full-Heusler Ba2AuSb by ML-r2SCAN shifted to the HSE06 gap+SOC → α_dir(589 nm) 45 per μm